Surrogate-model predictions

{"compound": "zinc-blende ZnSe", "system": "interstitially diffusing Ru, q = +2", "method": "ML-estimated r2SCAN", "activation energy for migration [eV]": 1}
{"compound": "GaSb", "space_group": "F-43m", "system": "Zr_Ga–V_Ga pair, q = +1, zinc-blende", "method": "estimated r2SCAN", "long-range migration barrier [eV]": 1.99}